Surrogate-model predictions for materials that may not exist:

GaO(OH) (gallium oxyhydroxide) (Pmn21) was studied in ML-r2SCAN+rVV10, where its shear modulus G equals 95 GPa.